Machine-learning estimates, not calculations

## β-Ga2O3, one Zn atom in place of a host Ga atom as a nearest neighbour of the Ge_Ga substitutional defect
ML-HSE06 results
remark: shallow levels aren't counted
+2/+1 ionization level above the VBM: 0.33 eV

## o-HfO2 [Pca21], complex of a Ti atom occupying a Hf site and substitutional W on the Hf sublattice
surrogate HSE06 results
remark: shallow levels aren't counted
transition level for -5/-6 relative to the VBM: 5.78 eV

## 3C-SiC, F_i interstitial beside a P_Si substitution
estimated HSE06 results
remark: shallow levels aren't counted
+2/0 level, VBM-referenced: 0.43 eV